Rough figures, taken from calculations and perturbed at random

| compound | case | theory | remark | result |
|---|---|---|---|---|
| alpha-Al2O3 | first-neighbour pair formed by La substituting for Al and the Ti_Al substitutional defect | approximate HSE06 | - | position of the +3/+2 level above the VBM -0.29 eV |
| cubic GaAs | Ga vacancy next to interstitial H | approximate HSE06 | v_Ga–H_i can rearrange into a lower defect | ε(-1/-2) referenced to the valence band edge 0.34 eV |